Estimated by a model fitted to DFT

{"formula": "hexagonal La2O3", "sg": "P-3m1", "case": "Y_i migration, charge state +1", "xc": "surrogate DFT-HSE06", "migration barrier [eV]": 1.08}